Machine-learning estimates for known or invented materials

[ML-r2SCAN meta-GGA] FeAu2CrO4 (space group P-3m1): hole effective mass = 1.04 m0